Approximate values from a learned model for known or invented materials (not first-principles results):

When a Mg atom occupying an In lattice site (Mg(In)) in ordered In₀.₇₅Al₀.₂₅N in No. 8 is calculated with ML-HSE06 (remark: further charges may be stable), the donor level (+1/0) above Ev is 0.01 eV.
We ran ML-r2SCAN with HSE06 band edges on Te on As's site in FeSi4As4 in P1 (remark: further charges may be stable) and found that its donor level (+1/0) above Ev is 1.69 eV.
We ran ML-DD-RSH-CAM on a Gd atom occupying a Ba lattice site (Gd(Ba)) in orthorhombic BaGeO₃ (remark: further charges may be stable; 4f levels left out) and found that its donor level (+1/0) above Ev is 6.54 eV.
When Pt on Cu's site in Cu2GaO2N in Cm is calculated with ML-r2SCAN with HSE06 band edges (remark: further charges may be stable), the donor level (+1/0) above Ev is 1.23 eV.